Surrogate-model predictions

| Compound | Method | Ideal work of separation [J m-2] |
|---|---|---|
| cubic Fe(111) covered by orthorhombic Ru5Si3(010) | ML-estimated r2SCAN+rVV10 | 4.3 |
| zircon-type ZrSiO4(100) covered by stannite Cu2CdSnTe4(101) | ML-estimated r2SCAN+rVV10 | 0.43 |
| TaN(10-10) (P-62m) covered by monoclinic Ir4Si5(001) | ML-estimated r2SCAN+rVV10 | 3.72 |
| C15 YRh2(100) covered by rhombohedral Bi(0001) | ML-estimated r2SCAN+rVV10 | 2.02 |